Q: What does ML-r2SCAN+rVV10 with HSE06 band edges give for P21/m PbTi3O7(001) on F-43m ScNiSb(110)?
A: The VBO (PbTi₃O₇ − ScNiSb) is -2.71 eV.

Q: What does ML-r2SCAN+rVV10 give for cubic GaAs (110) covered by cubic HoHg (111) (remark: this method failed a lab check)?
A: The work of separation per unit area is 1.97 J m-2.

Task: estimate the ML-r2SCAN meta-GGA result for the (01-12) surface of RbK₂BiAs₂O₈ (space group P-3m1) (from the bulk band edges).
Answer: ionization energy 5.95 eV

Q: What does ML-r2SCAN meta-GGA give for the (010) surface of Na₂GeP₂ (space group Ibam)?
A: The r²SCAN adsorption energy of H₂O is -0.49 eV.

Task: estimate the ML-r2SCAN and r2SCAN+rVV10 result for platinum disulphide (space group P-3m1).
Answer: high-frequency dielectric constant ε_∞ 15.5

Q: What does ML-r2SCAN+rVV10 with HSE06 band edges give for orthorhombic Pt₂Ge₃ (001)/rhombohedral LaCuO₂ (11-20) (remark: this method failed a lab check)?
A: The Schottky barrier to the conduction band is 1.51 eV.

Task: estimate the ML model of the study of a defect (r2SCAN, against HSE06's band edges, with one trapped carrier's self-interaction removed) result for Na on Al's site in Sr2Al2O5 (space group Ima2) (remark: further charges may be stable).
Answer: defect formation energy E_f (E_F at midgap, most favorable chemical potentials) -0.37 eV

Task: estimate the ML-r2SCAN meta-GGA result for the dilute limit of Ag doping in ω-hafnium metal.
Answer: enthalpy of dissolution of the solute from its elemental form 0.46 eV

Task: estimate the ML-r2SCAN meta-GGA result for Cs₂AuZn₂ (space group P3m1).
Answer: estimated bandgap 0.00 eV

Task: estimate the ML-r2SCAN+rVV10 result for trigonal BaSb₂O₆ (10-12) covered by orthorhombic Ge₂ON₂ (110) (remark: this method failed a lab check).
Answer: work of separation per unit area 1.64 J m-2

Task: estimate the ML model of a dielectric-dependent hybrid with spin–orbit coupling result for a SrHfO₃/LaLuO₃ heterostructure on a (001) KTaO₃ substrate (remark: this method failed a lab check).
Answer: CBO (LaLuO₃ − SrHfO₃) 1.15 eV

Q: What does ML-r2SCAN meta-GGA give for Ca₇Sc₂O₁₀ (space group Cmcm)?
A: The valence-band hole effective mass is 2.12 m0.

Task: estimate the ML-r2SCAN meta-GGA result for IrSi deposited on a-Al₂O₃ (remark: a learned potential made the glass; this method failed a lab check).
Answer: EWF 4.36 eV

Task: estimate the ML-r2SCAN+rVV10 with HSE06 band edges result for cubic SrSe (100) covered by trigonal SrMg₂As₂ (0001).
Answer: VBO (SrMg₂As₂ − SrSe) 1.26 eV

Q: What does ML-HSE06 hybrid DFT give for the (111) surface of Tl2TeBr6 (space group Fm-3m) (from the bulk band edges)?
A: The ionization energy is 6.80 eV.

Task: estimate the ML-HSE06 with spin–orbit coupling result for GaP0.375Sb0.625/AlAs on ZnSe(001) (remark: this method failed a lab check).
Answer: VBO (GaP₀.₃₇₅Sb₀.₆₂₅ − AlAs) 1.27 eV